Within ML-r2SCAN+rVV10, ZnNi3S4 (R3m) is found to have a bare plasma frequency ωpl of 2.27 eV.
Within ML-r2SCAN, Mg3W5 (Imm2, orthorhombic) is found to have a bare plasma frequency ωpl of 3.93 eV.
Mo2Al4C5 (Amm2) was studied in ML-r2SCAN, from the Fermi surface, where its average unscreened plasma frequency equals 1.83 eV.
Within ML-r2SCAN, Sr3Mn9Fe4Co2Ni14 (R3m) is found to have a bare plasma frequency ωpl of 3.09 eV.